Machine-learning estimates, not calculations

estimated r2SCAN+rVV10 gives VIr3(110) on CoGe(001) a work of separation of 4.63 J/m².
estimated r2SCAN+rVV10 predicts that P-31c Ti6O(0001) on P3112 V6C5(0001) has a work of separation of 6.57 J/m².
estimated r2SCAN+rVV10 predicts that Nb3Te(111) on FeP2(010) (remark: this method failed a lab check: work of separation) has a work of separation of 3.23 J/m².
estimated r2SCAN+rVV10 gives Si(100) on As2O5(100) a work of separation of 2.9 J/m².
estimated r2SCAN+rVV10 gives PtCoO2(0001) on PrB6(111) a work of separation of 4.81 J/m².
estimated r2SCAN+rVV10 predicts that LaGa2(10-11) on YGe3(010) has a work of separation of 2 J/m².
estimated r2SCAN+rVV10 gives P6/mmm SrPd5(10-10) on Fm-3m CaSe(100) (remark: this method failed a lab check: work of separation) a work of separation of 1.26 J/m².
estimated r2SCAN+rVV10 gives a film of Cu(001) on AlF3(01−12) (remark: this method failed a lab check: a work of adhesion's change between two substrates) a work of separation of 0.38 J/m².
estimated r2SCAN+rVV10 gives a film of Sr(111) on tetragonal zirconia-type HfO2(101) (remark: this method failed a lab check: a work of adhesion's change between two substrates) a work of separation of 0.9 J/m².
estimated r2SCAN+rVV10 gives I4/mcm Ta2B(101) on Pnma Ni2Ge(100) a work of separation of 4.66 J/m².
estimated r2SCAN+rVV10 predicts that cubic TaN(100) on LuRh2(110) has a work of separation of 3.2 J/m².
estimated r2SCAN+rVV10 gives Nb2O5(100) on BaCu2O2(100) a work of separation of 1.58 J/m².
estimated r2SCAN+rVV10 predicts that TaRu(101) on PdCoO2(0001) has a work of separation of 5.68 J/m².
estimated r2SCAN+rVV10 gives cubic GeTe(110) on Pb2ZrTiO6(100) [perovskite (110)] a work of separation of 0.85 J/m².
estimated r2SCAN+rVV10 predicts that I4/mmm Th2N2Te(101) on P63/mmc YSF(0001) has a work of separation of 1.68 J/m².
estimated r2SCAN+rVV10 gives β-W(111) on Be(0001) a work of separation of 4.66 J/m².
estimated r2SCAN+rVV10 gives LiGa(111) on ZnTe(111)B (remark: this method failed a lab check: work of separation) a work of separation of 0.9 J/m².
estimated r2SCAN+rVV10 predicts that TaO2(110) on PbO(100) (remark: this method failed a lab check: work of separation) has a work of separation of 0.45 J/m².
estimated r2SCAN+rVV10 gives V3Si(111) on BAs(111)B (remark: this method failed a lab check: work of separation) a work of separation of 3.46 J/m².
estimated r2SCAN+rVV10 gives Fm-3m ZrB12(110) on Pm-3m YAg(110) a work of separation of 3.63 J/m².
estimated r2SCAN+rVV10 predicts that Fdd2 Au2O3(110) on P21/c ZnAs2(100) has a work of separation of 2.68 J/m².
estimated r2SCAN+rVV10 gives P4/mmm BaNb7O9(001) on P63/mmc Ru(0001) a work of separation of 1.79 J/m².
estimated r2SCAN+rVV10 predicts that Immm K2PtS2(001) on R-3m B(01-12) has a work of separation of 0.35 J/m².
estimated r2SCAN+rVV10 predicts that a film of Tl(0001) on MoC(10−11) (remark: this method has passed no lab check, and failed one on pairs that react) has a work of separation of 1.7 J/m².